Surrogate-model predictions

crystal	space group	case	theory	result
diamond	-	F on the C site paired with a C vacancy in the -1 charge state	estimated r2SCAN	long-range migration barrier 5.43 eV
SiC	F-43m	interstitial iodine diffusion, 3C, charge -1	ML-r2SCAN	hopping barrier for long-range diffusion 1.48 eV
α-Al2O3	-	P(i) with charge +1	ML-r2SCAN	diffusion barrier 2.05 eV
zinc-blende CdTe	-	-1 state of Au on interstitial sites	ML-HSE06	energy barrier for diffusion (excluding formation) 0.76 eV